According to ML-r2SCAN, Gd3LaO22V4Y4 (P21/c) has a mean lattice thermal conductivity with one isotope of each element at 300 K by the Boltzmann equation in r2SCAN of 2.02 W/(m K).

According to ML-r2SCAN+U, BaGd2NiO5 (barium gadolinium nickel oxide) (Immm) (evaluated at temperature T = 300 K) has an isotopically pure lattice thermal conductivity of 2.85 W/(m K).

According to ML-r2SCAN+rVV10, Ba3In2N4 (barium indium nitride) (C2/c) (evaluated at temperature T = 300 K) has an isotopically pure lattice thermal conductivity of 1.63 W/(m K).

At the ML-r2SCAN+U level, K2Na4Cu3Hg6F24 (C2/m) (at 300 K) shows an isotopically pure lattice thermal conductivity of 0.91 W/(m K).

At the ML-r2SCAN+rVV10 level, Ca2OSe (P-4m2) shows a mean lattice thermal conductivity with one isotope of each element at 300 K by the Boltzmann equation in r2SCAN of 9.4 W/(m K).

At the ML-r2SCAN+rVV10 level, Cs3Y2I9 (R-3c) (at 300 K) shows an isotopically pure lattice thermal conductivity of 0.251 W/(m K).

According to ML-r2SCAN+rVV10, GeSSe (P3m1) (evaluated at temperature T = 300 K) has an isotopically pure lattice thermal conductivity of 8.2 W/(m K).

At the ML-r2SCAN+rVV10 level, Ga4OS2Se (P-43n) (evaluated at temperature T = 300 K) shows an isotopically pure lattice thermal conductivity of 12.0 W/(m K).

At the ML-r2SCAN level, SrAgScS3 (strontium silver scandium sulfide) (P21/m) (evaluated at temperature T = 300 K) shows an isotopically pure lattice thermal conductivity of 1.40 W/(m K).

According to ML-r2SCAN, Ca3PuHf2N6 (calcium plutonium hafnium nitride) (C2/m) has a mean lattice thermal conductivity with one isotope of each element at 300 K by the Boltzmann equation in r2SCAN of 9.2 W/(m K).

At the ML-r2SCAN level, C6FeHg2N6 (P-31m) (evaluated at temperature T = 300 K) shows an isotopically pure lattice thermal conductivity of 1.28 W/(m K).

According to ML-r2SCAN+rVV10, CdZn4Se5 (cadmium zinc selenide) (I-4) (temperature: 300) has a mean lattice thermal conductivity with one isotope of each element at 300 K by the Boltzmann equation in r2SCAN of 8.4 W/(m K).

According to ML-r2SCAN, MgInCrS4 (magnesium indium chromium sulfide) (Imma) (evaluated at temperature T = 300 K) has an isotopically pure lattice thermal conductivity of 9.0 W/(m K).

According to ML-r2SCAN+U, MoNiO6S2 (P-1) (evaluated at temperature T = 300 K) has an isotopically pure lattice thermal conductivity of 4.4 W/(m K).

At the ML-r2SCAN level, NaTaO3 (sodium metatantalate) (R3c) (evaluated at temperature T = 300 K) shows an isotopically pure lattice thermal conductivity of 5.1 W/(m K).

At the ML-r2SCAN level, PtSe (platinum selenide) (P42/mmc) (evaluated at temperature T = 300 K) shows an isotopically pure lattice thermal conductivity of 39 W/(m K).

At the ML-r2SCAN level, CsHgGaSe3 (cesium mercury gallium selenide) (P21/c) (temperature: 300) shows a mean lattice thermal conductivity with one isotope of each element at 300 K by the Boltzmann equation in r2SCAN of 0.320 W/(m K).

At the ML-r2SCAN level, C12H6Br4O4S (C2/c) (evaluated at temperature T = 300 K) shows an isotopically pure lattice thermal conductivity of 1.21 W/(m K).

According to ML-r2SCAN+rVV10, Ge3H12PdSi4 (Fmmm) has a mean lattice thermal conductivity with one isotope of each element at 300 K by the Boltzmann equation in r2SCAN of 2.17 W/(m K).

At the ML-r2SCAN+rVV10 level, SrGaScTe4 (strontium gallium scandium telluride) (P4/nbm) (evaluated at temperature T = 300 K) shows an isotopically pure lattice thermal conductivity of 1.61 W/(m K).

At the ML-r2SCAN+rVV10 level, C16H11NO3 (P-1) (at 300 K) shows an isotopically pure lattice thermal conductivity of 1.78 W/(m K).

According to ML-r2SCAN, NiHfW3O12 (nickel hafnium tungsten oxide) (R-3) has a mean lattice thermal conductivity with one isotope of each element at 300 K by the Boltzmann equation in r2SCAN of 1.86 W/(m K).

At the ML-r2SCAN+U level, GeMgO6Te (P-31c) (evaluated at temperature T = 300 K) shows an isotopically pure lattice thermal conductivity of 12.6 W/(m K).

According to ML-r2SCAN, K8GeO6 (P63cm) (at 300 K) has an isotopically pure lattice thermal conductivity of 1.40 W/(m K).